compound, space group, functional, resistivity times mean free path along best axis [×10⁻¹⁶ Ω m²]
Ti3VNi12, P4/mmm, ML-r2SCAN, 24
Ca1 Pd1 Zn5, No. 123, ML-r2SCAN, 11
LaRh3Ga2, P6/mmm, ML-r2SCAN, 5.6
Ga4 Pt1 Rh1 Sc2, No. 38, ML-r2SCAN, 10
Au8 La3, No. 71, ML-r2SCAN, 16
HfIrIn5, P4/mmm, ML-r2SCAN, 14
In9 La3 Mg1 Ni3 Sr1, No. 11, ML-r2SCAN, 16
C1 La4 Pt1 S2, No. 10, ML-r2SCAN, 24
Sr3Cd4Si6Ni2, I-4m2, ML-r2SCAN, 16
Ba2 Ga2 In1, No. 12, ML-r2SCAN, 26
Pt1 Sb2 Sc2, No. 65, ML-r2SCAN, 20
La5 P1 Si1 Sn2, No. 10, ML-r2SCAN, 98
Ga4 In4 Rh10 Y3 Zn2, No. 146, ML-r2SCAN, 18
Ag1 Au1 Ir1 La2, No. 129, ML-r2SCAN, 17
RbMg2Si2Ni, P-3m1, ML-r2SCAN, 16
Ba3Pd, Cmcm, ML-r2SCAN, 45
Nb2 Rh5 V1, No. 55, ML-r2SCAN, 16
Ga1 Ni3 Sr2, No. 8, ML-r2SCAN, 12
U2HCl2, I4/mmm, ML-r2SCAN, 41
Y2Au2Sb, P4/mbm, ML-r²SCAN+rVV10, 14
Hf1 Zn3 Zr12, No. 123, ML-r2SCAN, 16
Ag1 Ga1 Nb2 Y2, No. 51, ML-r2SCAN, 13
Ni2 Pt5, No. 15, ML-r2SCAN, 10
Cd1 Na1 Rb1 Sn1, No. 81, ML-r2SCAN, 305